compound & space group & system & functional & remark & result \\
\hline
Sr$_{2}$Au$_{7}$Zn$_{12}$ & P-6, No. 174 & - & ML-r²SCAN & - & plasma frequency 4.59 eV \\
NaKSnS$_{3}$ & C2/m, No. 12 & - & ML-r²SCAN & - & electronic permittivity by r2SCAN 3.94 \\
strontium(10-11) (P6$_{3}$/mmc) contact to Ba$_{2}$HfS$_{4}$(001) (I4/mmm) & - & - & ML-r2SCAN+rVV10 with HSE06 band edges & this method failed a lab check & electron barrier -0.88 eV \\
Cmcm VB(010) on P4/nmm ThOS(001) & - & - & ML-r2SCAN+rVV10 & this method failed a lab check & work of separation 2.31 J/m² \\
a-Zr$_{0.63}$Si$_{0.22}$Sr$_{0.15}$O$_{1.85}$ & - & - & ML-r2SCAN+rVV10 & a learned potential made the glass & density 4.62 g/cm³ \\
CuZn/aluminum nitride (000-1) Schottky contact & - & - & ML-r2SCAN with HSE06 band edges & this method failed a lab check & electron barrier 3.40 eV \\
MgV$_{2}$Si$_{4}$O$_{10}$F$_{2}$ & C2/m, No. 12 & - & ML-r²SCAN & - & predicted band gap 2.10 eV \\
HfMoO$_{5}$ & Pbcm, No. 57 & - & ML-r²SCAN & - & mean lattice thermal conductivity with one isotope of each element at 300 K by the Boltzmann equation in r2SCAN 2.42 W/(m K) \\
Bi$_{3}$CuS$_{5}$ & C2/m, No. 12 & T = 300 K & ML-r²SCAN & - & isotopically pure lattice thermal conductivity 1.03 W/(m K) \\
amorphous Hf94Te6 oxide & - & - & ML-r2SCAN+rVV10 & a learned potential made the glass & density 9.23 g/cm³ \\
SnIr$_{2}$O$_{6}$ & R-3m, No. 166 & (01-15) surface plane & ML-r²SCAN & - & surface energy 1.46 J/m² \\
SnO & Pnma, No. 62 & neutral tin vacancy defect (Vac$_{Sn}$), Sn-rich chemical potentials & ML-r2SCAN+rVV10 & - & formation energy 2.81 eV \\